Estimated by a model fitted to DFT

surrogate r2SCAN+rVV10 run on Pm-3m BaMoO3(100) on R-3m Bi(0001) finished: work of separation = 0.8 J/m²
surrogate r2SCAN+rVV10 run on TiC (100) [Fm-3m]/KSnAs (10-10) [P6_3mc] junction (remark: this method failed a lab check: work of separation) finished: work of separation = 0.8 J/m²
surrogate r2SCAN+rVV10 run on Ce(111) on TaN-ended TaN(11−21) (ε-TaN structure) (remark: this method has passed no lab check, and failed one on pairs that react) finished: work of separation = 3.4 J/m²
surrogate r2SCAN+rVV10 run on Ag3PO4 (100) [P-43n]/Si (100) [Fd-3m] junction finished: work of separation = 2.6 J/m²